Approximate values from a learned model

Task: estimate the ML-r2SCAN+rVV10 with HSE06 band edges result for cubic NaBr(100) grown on trigonal SrMg₂Sb₂(0001).
Answer: valence offset (film less substrate) -3.63 eV